Machine-learning estimates for real and hypothetical materials (not calculations).

With ML-r2SCAN, we obtain for Ga6Zn11Al3La14 [Immm] an interband ε2 (2 eV) of 24.
With ML-r2SCAN, we obtain for NiMgB4 [Cmmm] a sunlight absorbed by an opaque piece of 54 %.